Surrogate-model predictions

crystal	symmetry	system	theory	remark	result
alpha-Al2O3	R-3c	F on O's site next to interstitial vanadium (V, which isn't a vacancy)	ML-estimated HSE06 hybrid DFT	shallow levels aren't counted	transition level below conduction band (+2/+1) 2.43 eV
wurtzite GaN	-	Ca at a site normally held by Ga paired with Lu occupying one Ga site at nearest-neighbour distance	ML-estimated HSE06	shallow levels aren't counted	transition level below conduction band (0/-1) 2.65 eV
wurtzite AlN	P63mc	Mn_Al-Zn_Al pair	ML-HSE06	shallow levels aren't counted	transition level below conduction band (-1/-2) 2.59 eV
cubic Y2O3	Ia-3	Zn on the Y sublattice as a nearest neighbour of the Se-on-O substitution	estimated HSE06	shallow levels aren't counted	ε(-1/-3) measured down from the conduction band edge 0.29 eV
monoclinic HfO2	-	1NN complex of substitutional Si on the O site with the Na interstitial	ML-HSE06	shallow levels aren't counted	CBM-referenced depth of ε(0/-1) 2.5 eV
rutile TiO2	-	Be_Ti-N_O complex	ML-predicted HSE06	shallow levels aren't counted	CBM-referenced depth of ε(+2/-3) 1.47 eV
zinc-blende GaAs	F-43m	Ba at a site normally held by Ga adjacent to Cu on the Ga sublattice	ML-predicted HSE06	shallow levels aren't counted	0/-1 thermodynamic level below the CBM 1.04 eV
bulk hexagonal BN	-	carbon substituting for boron paired with an In_B substitution	ML-HSE06	shallow levels aren't counted	depth of the 0/-1 level below the CBM 0.94 eV